# Machine-learning estimates for real and hypothetical materials (not calculations)

When Co₅Mg₄Gd (P4/mmm) is calculated with ML-r²SCAN, the ratio of absorption cross-section to particle volume for a small sphere suspended in water at wavelengths of 400 to 700 nm is 18.8 μm²/μm³.

We ran ML-r²SCAN on Ba₄Si₂In₃ (C2/m) and found that its ratio of absorption cross-section to particle volume for a small sphere suspended in water at wavelengths of 400 to 700 nm is 16.5 μm²/μm³.

We ran ML-r²SCAN on Mg₂CuN₄In (R3̄m) and found that its ratio of absorption cross-section to particle volume for a small sphere suspended in water at wavelengths of 400 to 700 nm is 18.4 μm²/μm³.

We ran ML-r²SCAN on Ni₉BPd₂C (C2/m) and found that its ratio of absorption cross-section to particle volume for a small sphere suspended in water at wavelengths of 400 to 700 nm is 17.3 μm²/μm³.

When Y₂₄Ge₁₂TeSe₇S₄ (C2/m) is calculated with ML-r2SCAN+rVV10, the ratio of absorption cross-section to particle volume for a small sphere suspended in water at wavelengths of 400 to 700 nm is 15.0 μm²/μm³.

When Au₄Ba₂Sr (Immm) is calculated with ML-r²SCAN, the ratio of absorption cross-section to particle volume for a small sphere suspended in water at wavelengths of 400 to 700 nm is 28.4 μm²/μm³.

When Ca2Pt4Ga3Sn (P-4m2) is calculated with ML-r²SCAN, the ratio of absorption cross-section to particle volume for a small sphere suspended in water at wavelengths of 400 to 700 nm is 26.2 μm²/μm³.

When Ti₂C₃In (P4/mmm) is calculated with ML-r²SCAN, the ratio of absorption cross-section to particle volume for a small sphere suspended in water at wavelengths of 400 to 700 nm is 12.8 μm²/μm³.

We ran ML-r2SCAN+rVV10 on SrAuBi (P63/mmc) and found that its ratio of absorption cross-section to particle volume for a small sphere suspended in water at wavelengths of 400 to 700 nm is 13.8 μm²/μm³.

We ran ML-r²SCAN on PtMg₅S₈ (F4̄3m) and found that its ratio of absorption cross-section to particle volume for a small sphere suspended in water at wavelengths of 400 to 700 nm is 8.20 μm²/μm³.

We ran ML-r²SCAN on Sn₂AgPdSr (I4̄m2) and found that its ratio of absorption cross-section to particle volume for a small sphere suspended in water at wavelengths of 400 to 700 nm is 25.0 μm²/μm³.

We ran ML-r²SCAN on Ti7FeCo14Pt7 (Pmmm) and found that its ratio of absorption cross-section to particle volume for a small sphere suspended in water at wavelengths of 400 to 700 nm is 7.86 μm²/μm³.

We ran ML-r²SCAN on Tl₂Ti₅N₈ (P6₃/mcm) and found that its ratio of absorption cross-section to particle volume for a small sphere suspended in water at wavelengths of 400 to 700 nm is 10.7 μm²/μm³.

We ran ML-r2SCAN+rVV10 on YLa₂CaTe₄ (P2/m) and found that its ratio of absorption cross-section to particle volume for a small sphere suspended in water at wavelengths of 400 to 700 nm is 13.5 μm²/μm³.

When BePd₂Li (Fm3̄m) is calculated with ML-r²SCAN, the ratio of absorption cross-section to particle volume for a small sphere suspended in water at wavelengths of 400 to 700 nm is 22.5 μm²/μm³.

When Ca2Pd (Pnma) is calculated with ML-r²SCAN, the ratio of absorption cross-section to particle volume for a small sphere suspended in water at wavelengths of 400 to 700 nm is 39.9 μm²/μm³.